Compound  Space group  Method  Elastic stiffness constant C66 [GPa]
C15H6CuN7S  Pmn21, orthorhombic  ML-DFT (r2SCAN)  7.6
La6As3SeO2  C2/m, monoclinic  ML-DFT (r2SCAN)  37.5
Hg3Ca2Na6F16  P1, triclinic  ML-DFT (r2SCAN)  20.9
MnBaBr6  C2/c, monoclinic  ML-r²SCAN+rVV10  11.7
AlRh6Pd  P4/mmm, tetragonal  ML-DFT (r2SCAN)  136.3
GaCaGeF  P4/nmm, tetragonal  ML-DFT (r2SCAN)  30.5
In2Ca3P4  Pnnm, orthorhombic  ML-r²SCAN+rVV10  33.3
Zr3Y4O12  P-1, triclinic  ML-DFT (r2SCAN)  89.4
TeP20H44O5  P21/c  ML-r²SCAN+rVV10  4.6
Pd4TiLa2Ge3  Pmn21, orthorhombic  ML-DFT (r2SCAN)  34.7
PdNi2Y5  I4/mcm, tetragonal  ML-DFT (r2SCAN)  14.3
Be4Mg5Se7S2  Cc, monoclinic  ML-r²SCAN+rVV10  26.7
ZnNiFe4  P4/mmm, tetragonal  ML-DFT (r2SCAN)  86.3
Pt8Al15Mn8Mg3  Pmma, orthorhombic  ML-DFT (r2SCAN)  73.0
NbSc2VO8  Cmmm, orthorhombic  ML-DFT (r2SCAN)  39.8
ScMn2SiC  Cmcm  ML-DFT (r2SCAN)  88.6